# Estimates from a network trained on simulations

ML-HSE06 hybrid DFT gives a chlorine atom occupying an oxygen lattice site in double perovskite calcium orthotellurate (remark: further charges may be stable) a (+/0) level relative to the valence band maximum of 4.0 eV. ML-r2SCAN+rVV10 with HSE06 band edges gives a selenium atom occupying an arsenic lattice site in GeSi₂As₃ (C2/m, monoclinic) (remark: further charges may be stable) a (+/0) level relative to the valence band maximum of 1.1 eV. ML-r2SCAN+rVV10 with HSE06 band edges predicts that antisite gold on the cadmium sublattice in AlAuCd₂S₄ (Fmm2, orthorhombic) (remark: further charges may be stable) has a (+/0) level relative to the valence band maximum of 0.3 eV. ML-HSE06 hybrid DFT predicts that hydrogen at an interstitial site in lutetium(III) oxide (P2₁/c, monoclinic) (remark: further charges may be stable) has a (+/0) level relative to the valence band maximum of 3.7 eV. ML-r2SCAN+rVV10 with HSE06 band edges gives interstitial oxygen in Te₂SO₇ (Pmn2₁, orthorhombic) (remark: further charges may be stable) a (+/0) level relative to the valence band maximum of 1.1 eV. ML-r2SCAN with HSE06 band edges predicts that a chromium atom occupying a zinc lattice site in Zn₄P₆ON₁₂ (I4̄3m, cubic) (remark: further charges may be stable) has a (+/0) level relative to the valence band maximum of 2.0 eV. ML-HSE06 hybrid DFT predicts that Fe on Ta's site in Cu3TaTe4 (P-43m) (remark: further charges may be stable) has a (+/0) level relative to the valence band maximum of 0.0 eV. ML-r2SCAN with HSE06 band edges predicts that a fluorine atom occupying an oxygen lattice site in barium dititanate (Pnma, orthorhombic) (remark: further charges may be stable) has a (+/0) level relative to the valence band maximum of 3.9 eV. ML-r2SCAN+rVV10 with HSE06 band edges gives Sr on Zn's site in MgZnTe2 (P-4m2) (remark: further charges may be stable) a (+/0) level relative to the valence band maximum of 0.0 eV. ML-HSE06 hybrid DFT predicts that a cobalt atom occupying a gold lattice site in AuOF (R3̄, rhombohedral) (remark: further charges may be stable) has a (+/0) level relative to the valence band maximum of 0.1 eV. ML-r2SCAN+rVV10 with HSE06 band edges gives interstitial Li in Sr4Te3Se (P2/c) (remark: further charges may be stable) a (+/0) level relative to the valence band maximum of 2.5 eV. ML-DD-RSH-CAM predicts that an indium atom occupying a gallium lattice site in GaSc₃O₆ (R3̄, rhombohedral) (remark: further charges may be stable) has a (+/0) level relative to the valence band maximum of 1.4 eV. ML-DD-RSH-CAM gives a vacancy on the oxygen sublattice in GaYO₃ (R3̄c, rhombohedral) (remark: further charges may be stable) a (+/0) level relative to the valence band maximum of 4.6 eV. ML-r2SCAN+rVV10 with HSE06 band edges gives a chlorine atom occupying an oxygen lattice site in WO₈P₂ (C2/m, monoclinic) (remark: further charges may be stable) a (+/0) level relative to the valence band maximum of 2.5 eV. ML-DD-RSH-CAM predicts that a scandium atom occupying a hafnium lattice site in lanthanum hafnium oxide (Fd3̄m, cubic) (remark: further charges may be stable) has a (+/0) level relative to the valence band maximum of 1.5 eV. ML-r2SCAN with HSE06 band edges predicts that Ba on Ag's site in AgInS2 (R-3m) (remark: further charges may be stable) has a (+/0) level relative to the valence band maximum of 0.9 eV. ML-PBE0 gives a nitrogen atom occupying a germanium lattice site in germanium oxide (P3₁21, trigonal) (remark: further charges may be stable) a (+/0) level relative to the valence band maximum of 3.0 eV. ML-r2SCAN with HSE06 band edges gives interstitial gallium in GaMg₂SbN₄ (Pc, monoclinic) (remark: further charges may be stable) a (+/0) level relative to the valence band maximum of 2.9 eV. ML-HSE06 hybrid DFT gives O on As's site in PtSi3As2 (P1) (remark: further charges may be stable) a (+/0) level relative to the valence band maximum of 0.4 eV. ML-HSE06 hybrid DFT gives a nickel atom occupying a zinc lattice site in VZn₂N₃ (Cmc2₁, orthorhombic) (remark: further charges may be stable) a (+/0) level relative to the valence band maximum of 0.6 eV. ML-r2SCAN with HSE06 band edges gives a nickel atom occupying an aluminum lattice site in BiAl₅P₄ (Pc, monoclinic) (remark: further charges may be stable) a (+/0) level relative to the valence band maximum of 0.2 eV. ML-r2SCAN with HSE06 band edges gives antisite nickel on the strontium sublattice in NiSr₂Si₂O₇ (C2/c, monoclinic) (remark: further charges may be stable) a (+/0) level relative to the valence band maximum of 0.9 eV. ML-r2SCAN+rVV10 with HSE06 band edges predicts that hydrogen at an interstitial site in AlCdSbTe (Pmn2₁, orthorhombic) (remark: further charges may be stable) has a (+/0) level relative to the valence band maximum of 0.7 eV. ML-r2SCAN with HSE06 band edges predicts that N on O's site in KPbAl5O9 (P21/c) (remark: further charges may be stable) has a (+/0) level relative to the valence band maximum of 0.8 eV. ML-r2SCAN with HSE06 band edges gives a tungsten atom occupying a tantalum lattice site in Nb₇TaNa₈O₂₄ (R3, rhombohedral) (remark: further charges may be stable) a (+/0) level relative to the valence band maximum of 4.0 eV. ML-r2SCAN with HSE06 band edges gives a magnesium atom occupying a silicon lattice site in KCa₂Si₃O₉H (P1̄, triclinic) (remark: further charges may be stable) a (+/0) level relative to the valence band maximum of 1.0 eV. ML-DD-RSH-CAM predicts that a sulfur atom occupying a nitrogen lattice site in molybdenum dinitride (P6₃/mmc, hexagonal) (remark: further charges may be stable) has a (+/0) level relative to the valence band maximum of 1.4 eV. ML-r2SCAN+rVV10 with HSE06 band edges predicts that a fluorine atom occupying a selenium lattice site in Rb₃GePSe₇ (P1̄, triclinic) (remark: further charges may be stable) has a (+/0) level relative to the valence band maximum of 1.2 eV. ML-HSE06 hybrid DFT gives hydrogen at an interstitial site in Ga₂SiTe₅ (Pmmn, orthorhombic) (remark: further charges may be stable) a (+/0) level relative to the valence band maximum of 0.6 eV. ML-HSE06 hybrid DFT gives a sulfur atom occupying a chlorine lattice site in actinium trichloride (P6₃/m, hexagonal) (remark: further charges may be stable) a (+/0) level relative to the valence band maximum of 1.9 eV. ML-HSE06 hybrid DFT predicts that interstitial selenium in aluminum monoselenide (P3m1, trigonal) (remark: further charges may be stable) has a (+/0) level relative to the valence band maximum of 0.3 eV. ML-HSE06 hybrid DFT predicts that a palladium atom occupying a titanium lattice site in sodium orthotitanate (P1̄, triclinic) (remark: further charges may be stable) has a (+/0) level relative to the valence band maximum of 1.3 eV.